# Surrogate-model predictions (not first-principles results)

K4ZnBi2 (#20) by ML-HSEsol (remark: without LO-TO splitting) => highest Γ-point phonon frequency 277 cm^-1
Sm(H2PO2)3 (#148) by ML-HSE06 => ion-clamped dielectric constant 2.50
As22Na14Se6Te58 glass by ML-r2SCAN+rVV10 (remark: a learned potential made the glass) => elastic modulus (E) 20.2 GPa
Bi3AsSe3S3 (R3m) by ML-r2SCAN+rVV10 => valence-band hole effective mass 0.63 mₑ
amorphous Nb73Ga19Ta8 oxide by ML-r2SCAN (remark: a learned potential made the glass) => static relative permittivity 19.3
Gd2Ge2O7(100) surface (#62), from the bulk band edges by ML-HSE06 => ionisation energy 8.52 eV
O10H10N2S6Zn (#5), C incorporated on the N sublattice by ML-HSE06 (remark: further charges may be stable) => (0/-) thermodynamic transition level above the valence band edge 2.20 eV
Pm-3m Ca3PN(110) on Pm-3m PbTiO3(100) by ML-r2SCAN+rVV10 with HSE06 band edges => valence-band edge of Ca3PN above that of PbTiO3 2.22 eV